Estimated by a model fitted to DFT

surrogate HSE06 gives Ti on the Hf site paired with a H interstitial defect in m-hafnium dioxide a binding energy of the complex for (Ti_Hf-H_i)⁺ formed from Ti_Hf⁰ + H_i⁺ (isolated defects minus complex) of 0.2 eV.

ML-estimated HSE06 predicts that S on C's site next to interstitial K in 4H-SiC (space group P63mc) has a binding energy of the complex for (S_C-K_i)³⁺ formed from S_C²⁺ + K_i⁺ (isolated defects minus complex) of -0.93 eV.